Rough figures, taken from calculations and perturbed at random.

The value we adopt for the approximate HSE06 metastable (-/2-) double acceptor level below the conduction band of Mg_Al–Ca_La in rhombohedral perovskite AlLaO3 is about 4.9 eV.
The table lists the approximate HSE06 metastable (0/-) acceptor level below the conduction band for N_O–Ga_Zr in monoclinic ZrO2 as about 2.69 eV.
The approximate HSE06 value of the metastable (5+/4+) transition level below the conduction band for Hf on Y's site next to N on O's site in cubic Y2O3 (Ia-3) (remark: Hf_Y–N_O(+5) may not be converged) is 4.61 eV.
Approximate HSE06 predicts the metastable (2-/3-) triple acceptor level below the conduction band for Sn on Hf's site next to interstitial Cu in monoclinic HfO2 (P21/c) (remark: some electrons of Sn_Hf–Cu_i(-3) may be the host's own; the host may rearrange around Sn_Hf–Cu_i(-3)) to be about 0.6 eV.
Within approximate HSE06, the metastable (5+/4+) transition level below the conduction band for S_O–La_Hf in m-HfO2 (remark: La_Hf–S_O(+5) may not be converged; the host may rearrange around La_Hf–S_O(+5); a level of La_Hf–S_O may be missing) comes to about 3.5 eV.
For the metastable donor ionization energy (+/0) of Si_N–Al_Si in beta-Si3N4, approximate HSE06 yields 3.7 eV.
This section concerns H_i–Mg_Ti in anatase TiO2 (I41/amd, No. 141) (remark: the host may rearrange around Mg_Ti–H_i(+1)), whose metastable donor ionization energy (+/0) in approximate HSE06 is 2.40 eV.
For P_Si–B_Si in β-Si3N4, the metastable (-/2-) double acceptor level below the conduction band at the approximate HSE06 level of theory is about 1.66 eV.
In approximate HSE06, the metastable (2+/+) double donor level below the conduction band associated with Si_Al–N_O in rhombohedral AlLaO3 (R-3c, No. 167) is 4.04 eV.
Result for Y_Zr–Ca_Zr in m-ZrO2, approximate HSE06 level, metastable (2-/3-) triple acceptor level below the conduction band: about 4.03 eV.
We consider O_i–Ge_Zr in monoclinic ZrO2 (P21/c, No. 14), for which the approximate HSE06 metastable (2-/3-) triple acceptor level below the conduction band is 0.2 eV.
The approximate HSE06 prediction for the metastable (4+/3+) transition level below the conduction band of La on Hf's site next to N on O's site in HfO2 (Pca21) (remark: La_Hf–N_O(+4) has rearranged away from the named sites; La_Hf–N_O(+4) may not be converged) is 4.89 eV.
For a system consisting of H_i–C_O in monoclinic HfO2 (P21/c, No. 14) (remark: C_O–H_i(+5) may not be converged), the approximate HSE06 metastable (5+/4+) transition level below the conduction band is 3.0 eV.
